Surrogate-model predictions

R-3m PdCoO2(0001) on Pmc21 ScAlN2(100) [wurtzite (11-20)] by ML-estimated r²SCAN+rVV10 (remark: this method failed a lab check: work of separation) → work of separation 3.4 J/m2